Predictions of a model fitted to DFT for materials that may not exist (not calculations).

When the Pd(110)/ZrSe$_3$ monolayer contact is calculated with ML-r2SCAN+rVV10, the work per unit area to rigidly separate the interface is 2.03 J/m².

We ran ML-HSE on C$_{10}$H$_6$Cd$_2$Cl$_4$CuN$_4$O$_4$ [C2/c, monoclinic] and found that its predicted electronic band gap is 3.39 eV.

We ran ML-r²SCAN on Bi2HfNi4Sb2Tc2 [I-42m] (remark: without LO-TO splitting) and found that its ω$_{max}$(Γ) is 257 cm^-1.

When Ba$_2$Ca$_5$HfMn$_5$O$_{15}$ [P-42$_1$m, tetragonal] is calculated with ML-r2SCAN+U, the electron band mass is 0.86 mₑ.

We ran ML-r²SCAN on amorphous SiO2/HfO2 with an oxide layer of Y (remark: a learned potential made the glass; this method failed a lab check; the HfO2 is largely crystalline) and found that its ΔV$_T$ is -0.389 V.

We ran ML-HSE06 + SOC on the InP/AlGaAs (87.5% Al) heterojunction (substrate: GaAs(001)) (remark: this method failed a lab check) and found that its conduction band offset ΔE$_c$ (positive if lower in InP) is 0.37 eV.

When Cs$_2$SnTe$_5$Pb$_2$ [Iba2, orthorhombic] is calculated with ML-r2SCAN, over all directions, the electron band mass is 0.35 mₑ.

We ran ML-r²SCAN on Hf$_3$ZrAlN$_3$ [P4/mmm, tetragonal] and found that its plasma frequency ω$_p$ is 4.91 eV.

We ran an ML model of a dielectric-dependent hybrid + SOC on BiAl0.75Sc0.25O3/LaAl0.5Sc0.5O3 on LSAT(001) (remark: this method failed a lab check) and found that its conduction band offset ΔE$_c$ (positive if lower in BiAl$_{0.75}$Sc$_{0.25}$O$_3$) is 2.35 eV.

We ran ML-r2SCAN+rVV10 on amorphous Zr81Ta11Mn8 oxide (remark: a learned potential made the glass) and found that its density (d) is 5.78 g/cm³.

When Fe$_3$Au$_2$Zn$_2$ [Immm, orthorhombic] is calculated with ML-r²SCAN, the plasma frequency ω$_p$ is 5.71 eV.

When Ta$_2$AgTe$_6$ [C2/m, monoclinic] is calculated with ML-r2SCAN+rVV10, the predicted electronic band gap is 0.00 eV.

When a SrCaPd$_2$In$_4$(015) slab [Amm2, orthorhombic] is calculated with ML-r²SCAN, the surface energy γ is 0.82 J/m².

When orthorhombic Na$_2$PtO$_2$(001) covered by zircon-type HfSiO$_4$(100) is calculated with ML-r2SCAN+rVV10 (remark: this method failed a lab check), the interfacial work of separation is 0.80 J/m².

When amorphous Bi–Te–Se (21 at.% Bi, 6 at.% Te and 73 at.% Se) is calculated with ML-r²SCAN (remark: a learned potential made the glass), the zero-frequency dielectric constant is 20.7.

When Sc3Cu3Ge2P [C2/m] is calculated with ML-r²SCAN, the shear modulus G is 76 GPa.

When amorphous W–Pt–Ir (53 at.% W, 33 at.% Pt and 14 at.% Ir) is calculated with ML-r²SCAN (remark: a learned potential made the glass), the density (d) is 16.54 g/cm³.

When the point defect V$_{\mathrm{Te}}$ (q = 0) in ordered Mg$_{0.25}$Zn$_{0.75}$Te [P-43m, cubic] (Te-rich) is calculated with ML-r2SCAN+rVV10, the formation energy E$_f$ is 3.64 eV.

We ran ML-HSE06 + SOC on the In$_{0.25}$Ga$_{0.75}$As$_{0.25}$Sb$_{0.75}$/InAlAs (56.25% In) heterojunction (substrate: InAs(001)) (remark: this method failed a lab check) and found that its conduction band offset ΔE$_c$ (positive if lower in In$_{0.25}$Ga$_{0.75}$As$_{0.25}$Sb$_{0.75}$) is -0.03 eV.

When an YTa$_2$Fe$_9$(10-14) slab [R-3m, rhombohedral] is calculated with ML-r²SCAN, the surface energy γ is 2.49 J/m².

We ran an ML model of an optimally tuned hybrid with spin-orbit coupling on Cl6Cd6BrF23 [P6/mmm] and found that its predicted electronic band gap is 6.20 eV.

We ran ML-r2SCAN+rVV10 with HSE06 band edges on a cubic LaTe(100) contact to orthorhombic SrGd$_2$O$_4$(100) (remark: this method failed a lab check; 4f levels left out) and found that its Schottky barrier height for electrons is 1.10 eV.

We ran ML-HSE on TaTiNb$_2$Ge$_4$Te$_8$ [Amm2, orthorhombic] and found that its predicted electronic band gap is 0.00 eV.

When C$_8$H$_6$Cd$_2$N$_2$S$_4$ [P-1, triclinic] is calculated with ML-r2SCAN+rVV10, the formation energy is -0.07 eV per atom.

When Ba$_2$Ca$_2$Mo$_3$O$_{10}$ [P-43m, cubic] is calculated with ML-r2SCAN+U and HSE06, the optical dielectric constant is 6.24.

We ran ML-r2SCAN+rVV10 on In4SnS4 [Pa-3] (remark: without LO-TO splitting) and found that its ω$_{max}$(Γ) is 314 cm^-1.

When SrCu4Bi [F-43m] is calculated with ML-r²SCAN, the plasma frequency ω$_p$ is 4.16 eV.

When the Nd$_{0.7}$Ta$_{0.3}$O$_{1.8}$/MoS$_2$ monolayer interface is calculated with ML-r2SCAN with hybrid band edges (remark: a learned potential made the glass; this method failed a lab check; 4f levels left out), the conduction band offset ΔE$_c$ (positive if lower in MoS$_2$) is 3.26 eV.

When the SiGe (18.75% Ge)/SiGe (65.625% Ge) heterojunction (substrate: Ge(110)) is calculated with ML-HSE06 + SOC (remark: this method failed a lab check), the valence band offset ΔE$_v$ (positive if lower in Si$_{0.34375}$Ge$_{0.65625}$) is -0.25 eV.

When a Si$_2$TiO$_6$(100) slab [P2$_1$/c, monoclinic] is calculated with ML-r2SCAN+U, the valence band maximum below the vacuum level is 8.49 eV.

When a CuIn$_2$Cr$_3$S$_8$(11-23) slab [R3m, rhombohedral] is calculated with ML-r²SCAN, the surface energy γ is 0.71 J/m².

When ScTi2Si2Ru6 [R-3m] is calculated with ML-GGA-PBEsol, the predicted electronic band gap is 0.00 eV.